Properties predicted by machine learning for real and hypothetical materials.

## Rb2NaTiOF5 (I4mm, No. 107)
ML-HSE06 hybrid DFT results
electronic dielectric constant: 2.2